Rough figures, taken from calculations and perturbed at random.

Method: approximate HSE06; property: migration barrier (in all three dimensions); structure: interstitial copper diffusion in tetragonal strontium titanate (charge state +2, unpaired electrons: 1); value: 2.33 eV.
We report the approximate r2SCAN migration barrier (along [0 0 1]) for interstitial carbon diffusion in monoclinic zirconia (charge state +4) as 0.7 eV.
For Ar migration by the interstitial mechanism in BN (F-43m, zinc-blende, charge 0), the migration barrier (in all three dimensions) expected from approximate r2SCAN is about 1.06 eV.
[approximate HSE06] The migration barrier (in all three dimensions) for interstitial palladium diffusion in zinc-blende boron nitride (charge state +2, unpaired electrons: 2) (remark: If the spin changes on the way, to 0 unpaired electrons, the barrier in r2SCAN could be as low as 2.29 eV; In HSE06 the form with 0 unpaired electrons is 0.10 eV lower, and its own barrier is 2.36 eV) is 2.76 eV.
We report the approximate r2SCAN migration barrier (along [0 1 0]) for La migration by the interstitial mechanism in InGaZnO4 (P2/m, ordered crystalline, charge +3) (remark: In r2SCAN another form that isn't compact lies up to 0.5 eV below the one that the barrier counts from) as 2.22 eV.
Note that the approximate r2SCAN migration barrier (along [0 0 1]) for interstitial phosphorus diffusion in orthorhombic disilicon dinitride oxide (charge state +1) is 0.8 eV.
